* cubic CdS(110)/ilmenite-type CaSnO3(0001) interface: ML-r2SCAN+rVV10 (remark: this method failed a lab check) work of separation 0.5 J m-2
* orthorhombic CaTi2O4(001)/orthorhombic LiB3O5(100) interface: ML-r2SCAN+rVV10 (remark: this method failed a lab check) work of separation 1.4 J m-2
* hexagonal WS2(0001)/delafossite PtCoO2(01-12) interface: ML-r2SCAN+rVV10 (remark: this method failed a lab check) work of separation 0.6 J m-2
* Fm-3m ThO2(111) on Fm-3m CaO(100): ML-r2SCAN+rVV10 (remark: this method failed a lab check) work of separation 0.8 J m-2
* orthorhombic Sb2S3(100)/cubic HfRu(100) interface: ML-r2SCAN+rVV10 (remark: this method failed a lab check) work of separation 3.2 J m-2
* tetragonal TaO2(110)/trigonal MgAl2C2(0001) interface: ML-r2SCAN+rVV10 (remark: this method failed a lab check) work of separation 1.3 J m-2
* trigonal CaSb2O6(10-12)/hexagonal MoS2(0001) interface: ML-r2SCAN+rVV10 (remark: this method failed a lab check) work of separation 0.3 J m-2
* Pm-3m ErMg(110) on Ia-3 In2O3(100): ML-r2SCAN+rVV10 (remark: this method failed a lab check) work of separation 4.0 J m-2
* cubic NaF(100)/monoclinic As2Se3(010) interface: ML-r2SCAN+rVV10 (remark: this method failed a lab check) work of separation 0.2 J m-2
* tetragonal HgCdTe2(100) [zincblende (110)]/cubic InP(100) interface: ML-r2SCAN+rVV10 (remark: this method failed a lab check) work of separation 0.9 J m-2
* cubic SrCl2(110)/orthorhombic La3TaO7(001) interface: ML-r2SCAN+rVV10 (remark: this method failed a lab check) work of separation 1.1 J m-2
* hexagonal YGa2(11-20)/monoclinic Ba2TiO4(010) interface: ML-r2SCAN+rVV10 (remark: this method failed a lab check) work of separation 0.9 J m-2